Compound  Symmetry  Case  Functional  Direction-averaged surface stress (tensile positive) [N/m]
Sr$_3$CaSn$_2$ intermetallic  Ibam  (110) facet  ML-DFT (r2SCAN)  0.31
SrPd2Al5  Immm  (123) surface  ML-DFT (r2SCAN)  0.65
Sn2GeS2O2  P21/c  (011) surface  ML-r2SCAN+U  0.05
rubidium potassium bromide Rb$_5$KBr$_6$  C2/m  (100) facet  ML-r2SCAN+rVV10  0.08
NiB2Se4  P-1  (011) surface  ML-r2SCAN+U  0.16
Mg$_2$IrZn intermetallic  Cmcm  (021) facet  ML-DFT (r2SCAN)  1.17
Fe5Si6  Immm  (103) surface  ML-DFT (r2SCAN)  2.00
(0001) RaNi$_2$(AsO$_4$)$_2$ surface  R-3  -  ML-r2SCAN+U  -0.09
FeIrCuP  F-43m  (100) surface  ML-DFT (r2SCAN)  1.67
Co$_5$Rh$_6$ intermetallic  Immm  (011) facet  ML-DFT (r2SCAN)  1.82
yttrium vanadium oxide YVO$_4$  I4$_1$/a  (101) facet  ML-DFT (r2SCAN)  0.13
(101) Sn$_3$SiTe$_4$ surface  P4/mmm  -  ML-r2SCAN+rVV10  -0.02